Calculated results with some random noise added

4H-SiC, Ge_Si-O_i pair | approximate HSE06 | +1/0 level, VBM-referenced: 0.65 eV
wurtzite ZnO, In on Zn's site next to Li on Zn's site | approximate HSE06 (remark: a level of Li_Zn(0) may be missing; Li_Zn probably holds its hole too weakly here) | binding energy, neutral complex from neutral partners: 2.56 eV
wurtzite AlN (P63mc), Sc on the Al sublattice with Zr on the Al sublattice as its nearest neighbour | approximate HSE06 | association energy for Sc_Al(0) + Zr_Al(+1) → Sc_Al–Zr_Al(+1): 0.17 eV
Ge-I, substitutional Si on the Ge site next to a vacant Ge site | approximate HSE06 | -2/-3 ionization level above the VBM: 0.46 eV
monoclinic HfO2, La_Hf substitutional defect as a nearest neighbour of N substituting for O | approximate HSE06 (remark: La_Hf–N_O(+2) has rearranged away from the named sites; the host may rearrange around La_Hf–N_O(+2); the host may rearrange around N_O(+3)) | fixed-charge binding energy for La_Hf(-1) + N_O(+3) → La_Hf–N_O(+2): 1.46 eV
TaN (P-6m2), Zn_Ta bound to a nearest-neighbour Ta vacancy, WC-type | approximate r2SCAN | migration energy (within the (0 0 1) plane): 2.59 eV
ZrN, F_N–V_N complex, rock-salt | approximate r2SCAN | migration barrier (in all three dimensions): 2.32 eV
zinc-blende GaP, interstitial N in the -1 charge state | approximate HSE06 | kinetic barrier to long-range diffusion (in all three dimensions): 1.58 eV
zinc-blende SiGe, complex of an empty Ge lattice site and a single Si vacancy at nearest-neighbour separation, an ordered alloy | approximate HSE06 (remark: v_Ge–v_Si(0) can rearrange into a lower defect; v_Ge–v_Si can rearrange into a lower defect) | transition level above valence band (+1/0): 0.11 eV
GeO2, interstitial Zr atom in the +2 charge state, α-quartz | approximate r2SCAN (remark: At the highest saddle the closed shell isn't the lowest electronic state) | migration barrier (along [0 0 1]): 2.36 eV
Hf0.5Zr0.5O2 in hafnia's polar orthorhombic form, with Hf and Zr in alternate (001) planes, Ti on the Hf sublattice next to substitutional N on the O site | approximate HSE06 | energy gain upon N_O(-1) + Ti_Hf(0) → N_O–Ti_Hf(-1): 0.25 eV
Al2O3 (R-3c), N_O–V_O pair, q = +1, corundum | approximate HSE06 | activation energy for migration (in all three dimensions): 2.24 eV
HfSiO4 (I41/amd), F_O-P_Si pair | approximate HSE06 (remark: the host may rearrange around F_O(-1); some electrons of P_Si(-3) may be the host's own) | binding energy (positive if they attract) (F_O(-1) + P_Si(-3) → F_O–P_Si(-4)): 1.65 eV
rhombohedral perovskite LaAlO3, vacant Al site as a nearest neighbour of a single Sr atom replacing La | approximate HSE06 (remark: the host may rearrange around Sr_La–v_Al(+1); a lower state of Sr_La–v_Al(+1) may be missing; the host may rearrange around v_Al(+2); a lower state of v_Al(+2) may be missing) | stabilization energy of the pair in Sr_La(-1) + v_Al(+2) → Sr_La–v_Al(+1): 1.42 eV
α-quartz SiO2, complex of boron substituting for silicon and a C_O substitution | approximate HSE06 (remark: B_Si–C_O(+3) may not be converged; the host may rearrange around B_Si–C_O(+3)) | complex binding energy with E_F at the valence band's top: 5.59 eV
cubic Y2O3, Ge at a site normally held by Y immediately neighbouring F occupying one O site | approximate HSE06 (remark: some electrons of F_O–Ge_Y(-4) may be the host's own; the host may rearrange around F_O–Ge_Y(-4); some electrons of Ge_Y(-3) may be the host's own) | binding energy of the complex formed via F_O(-1) + Ge_Y(-3) → F_O–Ge_Y(-4): 0.72 eV
β-Ga2O3, nearest-neighbor pair of Hf on the Ga site and F replacing an O atom | approximate HSE06 | binding energy for all-neutral constituents: -0.7 eV
zircon, ZrSiO4, nearest-neighbour pair of a vacant O site and one H atom in an interstitial position | approximate HSE06 (remark: the atom fills the vacancy) | binding energy with the Fermi level at mid-gap: 1.48 eV
fluorite CaF2, Na on Ca's site next to interstitial F | approximate HSE06 | ε(+1/0) above the valence band maximum: 0.75 eV
YF3, Ni on interstitial sites in the +2 charge state, orthorhombic, unpaired electrons: 2 | approximate r2SCAN | migration barrier (along [0 1 0]): 2.5 eV
silicon, As substituting for Si with the Pt-on-Si substitution as its nearest neighbour | approximate HSE06 | defect-pair binding energy for As_Si(+1) + Pt_Si(-1) → As_Si–Pt_Si(0): 0.54 eV
monoclinic ZrO2, Mg_Zr-Nb_Zr pair | approximate HSE06 | location of ε(-1/-2) above the valence band edge: 4.26 eV
zinc-blende GaAs, O on the As sublattice in the first coordination shell of Cu at a site normally held by Ga | approximate HSE06 | equilibrium binding energy at the valence band's top: 0.76 eV
TiC (Fm-3m), vacancy-mediated O diffusion, rock-salt, on C's site, paired with a vacancy of C | approximate r2SCAN | migration enthalpy (in all three dimensions): 3.82 eV
hexagonal GaN, Mn_Ga substitutional defect next to substitutional O on the N site | approximate HSE06 | transition level above valence band (+2/+1): 0.98 eV
litharge-type SnO, Na at a Sn site next to substitutional Y on the Sn sublattice | approximate HSE06 | defect-pair binding energy for Na_Sn(-1) + Y_Sn(+1) → Na_Sn–Y_Sn(0): 0.14 eV
bulk 2H-WS2, single Mo atom replacing W paired with Cl at a site normally held by S at nearest-neighbour distance | approximate HSE06 | ε(+1/0) measured down from the conduction band edge: 1.15 eV
BN (F-43m), C on B's site next to C on N's site | approximate HSE06 | complex binding energy for total charge +1: 1.07 eV
bixbyite Sc2O3, single H interstitial as a nearest neighbour of the Si_Sc substitutional defect | approximate HSE06 | +2/0 ionization level above the VBM: 3.71 eV
rutile SnO2 (P42/mnm), N on O's site | approximate HSE06 (remark: N_O(+4) may not be converged; the host may rearrange around N_O(+4)) | +4/0 level relative to the VBM: 0.34 eV